A fitted model's guesses for materials that may not exist (not simulated directly)

Formula; Symmetry; Functional; Formation energy [eV per atom]
Zr6Ti12O; R-3m; ML-r2SCAN; -0.25
HfTa2Nb2W12Os2; Cmmm; ML-r2SCAN; -0.12
MgGe2B12; C2/m; ML-r²SCAN+rVV10; -0.07
GeSb3; R-3m; ML-r²SCAN+rVV10; 0.10
PtBe4La; F-43m; ML-r2SCAN; -0.30
Ta7B2C6; P-3m1; ML-r2SCAN; -0.68
Na8Ti12B32Br; R-3m; ML-r2SCAN; -0.77
Sc2Zn2CoRh3; Fm-3m; ML-r2SCAN; -0.64